Estimated by a model fitted to DFT

Task: estimate the ML-predicted HSE06 result for the nearest-neighbour pair of Sc on the Si sublattice and the Sb-on-C substitution in 4H-SiC.
Answer: binding energy (positive if they attract) (Sb_C(+2) + Sc_Si(0) → Sb_C–Sc_Si(+2)) 1.26 eV

Q: What does estimated HSE06 give for a single Ni interstitial in the first coordination shell of an interstitial F atom in silicon?
A: The binding energy (positive if they attract) (F_i(+1) + Ni_i(0) → F_i–Ni_i(+1)) is 0.21 eV.

Q: What does surrogate HSE06 give for the 1NN complex of one Ca atom in place of a host Hf atom with the Si-on-O substitution in monoclinic HfO2 [P21/c]?
A: The complex binding energy, Ca_Hf(-2) + Si_O(+2) → Ca_Hf–Si_O(0) is 1.83 eV.